Estimated by a model fitted to DFT

surrogate r²SCAN+rVV10 gives a film of orthorhombic SrSn(111) on tetragonal IrO2(100) a separation work of 2.6 J m-2.